Estimated by a model fitted to DFT

[ML-estimated HSE06] ZrSiO4 (I41/amd), S_O-Y_Zr complex: energy released by the reaction S_O(+4) + Y_Zr(-1) → S_O–Y_Zr(+3) = 1.64 eV
[ML-HSE06] hexagonal La2O3, Se occupying one O site with S on the O sublattice as its nearest neighbour: binding energy (positive if they attract) (Fermi level at mid-gap) = 0.49 eV